Machine-learning estimates, not calculations

Within ML-estimated r2SCAN+rVV10, a ScAlO3 (001) (Pnma)/RhF3 (01-12) (R-3c) stack is found to have a work of separation of 2.16 J/m².

Pm-3m Sr3SnO(100) on R-3c Ga2O3(01-12) was studied in ML-estimated r2SCAN+rVV10 (remark: this method failed a lab check: work of separation), where its work of separation equals 2.42 J/m².

Within ML-estimated r2SCAN+rVV10, an Y2BiO2 (001) (I4/mmm)/RbTmO2 (10-11) (R-3m) stack (remark: this method failed a lab check: work of separation) is found to have a work of separation of 0.54 J/m².

a Fe (110) (Im-3m)/ZnCr2O4 (100) (Fd-3m) stack was studied in ML-estimated r2SCAN+rVV10 (remark: this method failed a lab check: work of separation), where its work of separation equals 2.52 J/m².

Within ML-estimated r2SCAN+rVV10, a PtGe2 (110) (Pnnm)/Ni3Si (110) (Pm-3m) stack is found to have a work of separation of 3.59 J/m².

Within ML-estimated r2SCAN+rVV10, a ZnSe (111)A (F-43m)/PbTe (111) (Fm-3m) stack is found to have a work of separation of 0.41 J/m².

a ZrSiO4 (110) (I4_1/amd)/NiF2 (100) (P4_2/mnm) stack was studied in ML-estimated r2SCAN+rVV10, where its work of separation equals 2.14 J/m².

Within ML-estimated r2SCAN+rVV10, P4/nmm TaMoN(001) on I4/mmm Cs2HgO2(101) (remark: this method failed a lab check: work of separation) is found to have a work of separation of 0.71 J/m².

a Li3N (10-10) (P6/mmm)/CsAuCl3 (001) (I4/mmm) stack was studied in ML-estimated r2SCAN+rVV10, where its work of separation equals 0.61 J/m².

Pm-3n Nb3Sn(110) on Fm-3m CaF2(110) was studied in ML-estimated r2SCAN+rVV10 (remark: this method failed a lab check: work of separation), where its work of separation equals 1.01 J/m².

a Hf3AlN (001) (Cmcm)/Pd3Sn (110) (Pm-3m) stack was studied in ML-estimated r2SCAN+rVV10, where its work of separation equals 4.12 J/m².

a Nb5Si3 (101) (I4/mcm)/B13C2 (0001) (R-3m) stack was studied in ML-estimated r2SCAN+rVV10, where its work of separation equals 4.21 J/m².

Within ML-estimated r2SCAN+rVV10, an Ag (110) (Fm-3m)/NbB2 (0001) (P6/mmm) stack is found to have a work of separation of 3.02 J/m².

a TaMoN (001) (P4/nmm)/Ti2AlN (0001) (P6_3/mmc) stack was studied in ML-estimated r2SCAN+rVV10, where its work of separation equals 3.38 J/m².

Within ML-estimated r2SCAN+rVV10, a P2O5 (100) (Pnma)/BaTe (100) (Fm-3m) stack is found to have a work of separation of 0.35 J/m².

Within ML-estimated r2SCAN+rVV10, Pnma NiGe(001) on C2/c LaNbO4(010) (remark: this method failed a lab check: work of separation) is found to have a work of separation of 0.64 J/m².

Within ML-estimated r2SCAN+rVV10, a HfSi (001) (Pnma)/InTe (111) (Fm-3m) stack is found to have a work of separation of 1.35 J/m².

a CuGaSe2 (101) (I-42d)/ThCu2P2 (0001) (P-3m1) stack was studied in ML-estimated r2SCAN+rVV10, where its work of separation equals 0.71 J/m².

Within ML-estimated r2SCAN+rVV10, Fm-3m ThN(111) on R-3m RbSmO2(0001) (remark: this method failed a lab check: work of separation) is found to have a work of separation of 0.55 J/m².

Fm-3m Pt(111) on Ibam Ba2ZnAs2(010) was studied in ML-estimated r2SCAN+rVV10 (remark: this method failed a lab check: work of separation), where its work of separation equals 1.88 J/m².

Within ML-estimated r2SCAN+rVV10, a Bi4Se3 (0001) (R-3m)/VB2 (10-11) (P6/mmm) stack is found to have a work of separation of 0.78 J/m².

P6/mmm YCu5(10-10) on Im-3m V(100) was studied in ML-estimated r2SCAN+rVV10, where its work of separation equals 3.36 J/m².

Within ML-estimated r2SCAN+rVV10, a Co2MnSi (111) (Fm-3m)/TaSe3 (10-1) (P2_1/m) stack is found to have a work of separation of 1.77 J/m².

Within ML-estimated r2SCAN+rVV10, a TiAl3 (001) (I4/mmm)/BaSb2O6 (10-12) (P-31m) stack (remark: this method failed a lab check: work of separation) is found to have a work of separation of 2.43 J/m².